Estimates from a network trained on simulations for possibly hypothetical materials (not simulated directly)

* Au(001) on BaO(001) (rock salt structure): ML-r²SCAN+rVV10 (remark: this method failed a lab check) work of separation 0.86 J/m²
* Sb(0001) in contact with LiYF4(101): ML-r²SCAN+rVV10 (remark: this method failed a lab check) work of separation 0.19 J/m²